LaHfFe2 in P3m1 by ML-DFT (r2SCAN) => bulk modulus 70 GPa
Hf4Zr4S3O13 in P-42m by ML-DFT (r2SCAN) => bulk modulus 197 GPa